Estimated by a model fitted to DFT

Fm-3m ErAs(100) deposited on I4/mmm MoSi<sub>2</sub>(101) by ML-r2SCAN+rVV10 → work of separation per unit area 1.79 J m⁻²
P4/mbm Mo<sub>3</sub>B<sub>2</sub>(110) deposited on P6<sub>3</sub>/mcm Y<sub>5</sub>Si<sub>3</sub>(10-10) by ML-r2SCAN+rVV10 → work of separation per unit area 4.31 J m⁻²
Pnnm CuSe<sub>2</sub>(010) deposited on P4/mmm NbRu(101) by ML-r2SCAN+rVV10 → work of separation per unit area 3.19 J m⁻²
Cmcm CsCuO(010) deposited on C2/c GdNbO<sub>4</sub>(110) by ML-r2SCAN+rVV10 → work of separation per unit area 1.37 J m⁻²
Fm-3m Li<sub>3</sub>Sb(110) deposited on Fm-3m Na<sub>2</sub>S(110) by ML-r2SCAN+rVV10 → work of separation per unit area 1.05 J m⁻²
I4/mmm Pt<sub>2</sub>Si(100) deposited on Fm-3m Au(100) by ML-r2SCAN+rVV10 → work of separation per unit area 2.7 J m⁻²
NiAl(110)/CaMoO<sub>4</sub>(112) by ML-r2SCAN+rVV10 (remark: this method failed a lab check: a work of adhesion's change between two substrates) → interface separation energy 0.65 J m⁻²
I4/mcm Nb<sub>5</sub>Ge<sub>3</sub>(101) deposited on I4/mcm Nb<sub>5</sub>Si<sub>3</sub>(101) by ML-r2SCAN+rVV10 → work of separation per unit area 5.36 J m⁻²
Fm-3m TaN(100) deposited on Cmce Ga(100) by ML-r2SCAN+rVV10 → work of separation per unit area 1.64 J m⁻²
Fm-3m Yb(110) deposited on P-3m1 CaCd<sub>2</sub>Sb<sub>2</sub>(01-11) by ML-r2SCAN+rVV10 (remark: this method failed a lab check: work of separation) → work of separation per unit area 1.66 J m⁻²
Pm-3m TmIn<sub>3</sub>(100) deposited on P6<sub>3</sub>mc GaN(10-10) by ML-r2SCAN+rVV10 (remark: this method failed a lab check: work of separation) → work of separation per unit area 1.95 J m⁻²
Cmcm ScGe<sub>2</sub>(010) deposited on P-3m1 PtSe<sub>2</sub>(0001) by ML-r2SCAN+rVV10 → work of separation per unit area 1.42 J m⁻²
Fm-3m Au(110) on P3121 IrGe4(10-10) by ML-r2SCAN+rVV10 → work of separation per unit area 2.04 J m⁻²
Fd-3m LaRh<sub>2</sub>(111) deposited on Pm-3m VTc(110) by ML-r2SCAN+rVV10 → work of separation per unit area 3.13 J m⁻²
P6<sub>4</sub>22 TaSi<sub>2</sub>(10-11) deposited on P6<sub>3</sub>/mmc MnSb(10-11) by ML-r2SCAN+rVV10 → work of separation per unit area 2.45 J m⁻²
I4/mmm Pa(110) deposited on Pm-3m CsHgF<sub>3</sub>(100) by ML-r2SCAN+rVV10 (remark: this method failed a lab check: work of separation) → work of separation per unit area 5.23 J m⁻²